crystal  space group  case  theory  result
Zr$_3$Ti$_{12}$Sb$_3$C$_4$N$_4$  Fm$\bar{3}$  (210) facet  ML-r2SCAN  surface energy 1.82 J/m²
Gd$_2$TeRuO$_6$  R3  -  ML-GW (G0W0 from r2SCAN)  estimated band gap 2.44 eV
Na$_3$Dy$_3$Ti$_8$In$_2$O$_{24}$  Imm2  -  ML-r2SCAN+U  bulk modulus 154 GPa
La$_6$Ga$_{11}$TaO$_{28}$  F222  -  ML-r2SCAN  bulk modulus 152 GPa